Estimates from a network trained on simulations.

We ran ML-r2SCAN+rVV10 on a learned potential's paths on vacancy-mediated selenium self-diffusion in Fe5Se6 (space group P2, no. 3) (path: the easiest) and found that its migration barrier is 1.1 eV.
When vacancy-mediated nitrogen self-diffusion in GaBN2 (space group Pmc21, no. 26) (ion charge: -3, path: the easiest) is calculated with ML-r2SCAN on a learned potential's paths, the migration barrier is 2.7 eV.
When vacancy-mediated oxygen self-diffusion in ZnFeSi2O6 (space group C2/c, no. 15) (ion charge: -2, path: the easiest) is calculated with ML-HSE06 on a learned potential's paths, the migration barrier is 1.1 eV.
We ran ML-r2SCAN+rVV10 on a learned potential's paths on Se_i diffusion in arsenic triselenide (space group Pnma, no. 62) (ion charge: 3, path: the easiest) and found that its migration barrier is 0.3 eV.
When vacancy-mediated oxygen self-diffusion in Cs2Ca6ZrGeO10 (space group Fm-3m, no. 225) (ion charge: -2, path: the easiest) is calculated with ML-HSE06 on a learned potential's paths, the migration barrier is 1.3 eV.
We ran ML-r2SCAN on a learned potential's paths on Ni migration by the interstitial mechanism in YMgNi2 (space group Amm2) (path: the easiest) and found that its migration barrier is 0.3 eV.
We ran ML-HSE06 on a learned potential's paths on vacancy-mediated beryllium self-diffusion in Mg3BeGaAgS6 (space group Cm, no. 8) (ion charge: 2, path: the easiest) and found that its migration barrier is 1.2 eV.
We ran ML-r2SCAN on a learned potential's paths on Y migration by the vacancy mechanism in RbY(SeO4)2 (space group P-3m1) (charge: 3, path: the easiest) and found that its migration barrier is 1.9 eV.
We ran ML-HSE06 on a learned potential's paths on vacancy-mediated aluminum self-diffusion in aluminum vanadate (space group Pbcn, no. 60) (ion charge: 3, path: the easiest) and found that its migration barrier is 1.7 eV.
We ran ML-r2SCAN on a learned potential's paths on N migration by the vacancy mechanism in In2WN2 (space group P-6m2) (path: the easiest) and found that its migration barrier is 2.0 eV.
When vacancy-mediated nitrogen self-diffusion in Ga7AsN8 (space group Cmc21, no. 36) (ion charge: -3, path: the easiest) is calculated with ML-r2SCAN on a learned potential's paths, the migration barrier is 2.2 eV.
When Al migration by the interstitial mechanism in CaAl2Si2 (space group P-3m1) (path: the easiest) is calculated with ML-r2SCAN on a learned potential's paths, the migration barrier is 0.8 eV.
When interstitial vanadium diffusion in KV2SbO8 (space group R3m, no. 160) (ion charge: 2, path: the easiest) is calculated with ML-r2SCAN on a learned potential's paths, the migration barrier is 1.4 eV.
We ran ML-HSE06 on a learned potential's paths on S migration by the vacancy mechanism in GeS (space group Pnma) (charge: -2, path: the easiest) and found that its migration barrier is 0.7 eV.
We ran ML-r2SCAN on a learned potential's paths on O migration by the vacancy mechanism in Cs3Mo2O8H (space group C2/m) (charge: -2, path: the easiest) and found that its migration barrier is 0.5 eV.
When vacancy-mediated nitrogen self-diffusion in LiSrC3O3N3 (space group C2/c, no. 15) (ion charge: 2, path: the easiest) is calculated with ML-r2SCAN on a learned potential's paths, the migration barrier is 1.3 eV.
We ran ML-r2SCAN on a learned potential's paths on vacancy-mediated strontium self-diffusion in Sr2ZrTiO6 (space group Fm-3m, no. 225) (ion charge: 2, path: the easiest) and found that its migration barrier is 3.8 eV.
When vacancy-mediated phosphorus self-diffusion in lithium vanadium pyrophosphate (space group P21, no. 4) (ion charge: 2, path: the easiest) is calculated with ML-HSE06 on a learned potential's paths, the migration barrier is 2.1 eV.
When Bi migration by the vacancy mechanism in Bi2Mo2O9 (space group P-1) (charge: 3, path: the easiest) is calculated with ML-HSE06 on a learned potential's paths, the migration barrier is 1.9 eV.
We ran ML-r2SCAN+U on a learned potential's paths on vacancy-mediated oxygen self-diffusion in Sr2CoVO6 (space group C2/m, no. 12) (ion charge: -2, path: the easiest) and found that its migration barrier is 0.7 eV.
We ran ML-HSE06 on a learned potential's paths on vacancy-mediated magnesium self-diffusion in barium magnesium tungstate (space group P21/c, no. 14) (ion charge: 2, path: the easiest) and found that its migration barrier is 3.5 eV.
We ran ML-r2SCAN on a learned potential's paths on vacancy-mediated zinc self-diffusion in Ti6Zn3B2MoO21 (space group P21, no. 4) (ion charge: 2, path: the easiest) and found that its migration barrier is 1.2 eV.
We ran ML-r2SCAN on a learned potential's paths on vacancy-mediated palladium self-diffusion in Co7SiPd21Au4 (space group P-1, no. 2) (path: the easiest) and found that its migration barrier is 0.8 eV.
We ran ML-r2SCAN on a learned potential's paths on Y_i diffusion in YV5Co3 (space group P-1, no. 2) (path: the easiest) and found that its migration barrier is 0.7 eV.